Surrogate-model predictions

Compound  System  Functional  Complex binding energy for Fe_i^{1+} + Li_i^{1+} ⇌ (Fe_i-Li_i)^{2+} (> 0 is attractive) [eV]
diamond cubic Si  Li_i–Fe_i center  ML-DFT-HSE06  -0.25